Formula & Space group & Theory & Remark & Estimated band gap [eV] \\
\hline
AgPt3Sb4Sr2 & P-4m2, tetragonal & ML-HSE06 & - & 0.00 \\
La3HfAs2F7 & R3m & ML-HSE06 & - & 1.26 \\
Al2Li4O25Sb4Si5 & Imm2, orthorhombic & ML-HSE06 & - & 4.92 \\
NaInSe2 & Cm & ML-DD-RSH-CAM with spin-orbit coupling & - & 2.38 \\
CrFGa2Mg2O12Si3 & R3, rhombohedral & an ML model of an optimally tuned hybrid with spin-orbit coupling & - & 6.88 \\
Na3AuSe & Pm-3m & ML-DD-r2SCANH with spin-orbit coupling & - & 1.54 \\
Al2Cr7Rh6S20 & Fmm2 & ML-HSE06 & - & 0.54 \\
Mo3Sb5Te2 & I4/mmm, tetragonal & ML-HSE06 & - & 0.62 \\
AlFeO5Ti & C2/m, monoclinic & ML-DD-r2SCANH with spin-orbit coupling & - & 4.10 \\
O4RaSc2 & C2/c, monoclinic & ML-HSE06 & - & 5.15 \\
Zn3AlAsSe3 & C2221 & ML-evGW0 & - & 2.78 \\
F4O8Se4V7 & P21, monoclinic & ML-HSE06 & - & 0.96 \\
CoMnNi4Se10Zn4 & P-1, triclinic & ML-HSE06 & - & 0.55 \\
CuGa2LiSe4 & P21, monoclinic & ML-HSE06 & - & 2.13 \\
FeHo3O6 & Cmc21, orthorhombic & ML-HSE06 & 4f levels left out & 4.13 \\
CdFe2S4 & Ama2, orthorhombic & ML-HSE06 & - & 2.28 \\
O9Si4Sr & P321, trigonal & ML-HSE06 & - & 6.60 \\
BaCe2NiO13Te5 & P-1, triclinic & ML-evGW0 & - & 2.60 \\
Br8Mg2TiY3 & R-3m, rhombohedral & ML-HSE06 & - & 1.22 \\
AgKO6Sb2 & R-3, rhombohedral & ML-HSE06 & - & 2.64 \\
Ag3Co4CuMn4S16 & Imma, orthorhombic & ML-HSE06 & - & 0.00 \\
In2N4SiZn & I-4, tetragonal & ML-DD-RSH-CAM with spin-orbit coupling & - & 2.43 \\
O21Si6Sr7Zr & R-3, rhombohedral & ML-DD-r2SCANH with spin-orbit coupling & - & 8.16 \\
Li2NiO6Rh2 & C2/m, monoclinic & ML-HSE06 & - & 0.61 \\
C4Hf8NiS8 & R-3m, rhombohedral & ML-HSE06 & - & 0.00 \\
C26H16MgN4O4 & P-1 & ML-HSE06 & - & 3.09 \\
GdNiO6Ta & P312, trigonal & ML-HSE06 & - & 2.90 \\
Al3B5O9 & P212121, orthorhombic & ML-HSE06 & - & 2.76 \\
GaIn3S3Te3 & Cc, monoclinic & ML-HSE06 with spin-orbit coupling & - & 1.73 \\
AsNO3Zr & Pca21, orthorhombic & ML-HSEsol & - & 4.18 \\
Cl2Cu2IK & P31m, trigonal & ML-HSE06 & - & 3.17 \\
Ba4S10Zr3 & R-3c, rhombohedral & ML-HSE06 & - & 1.67 \\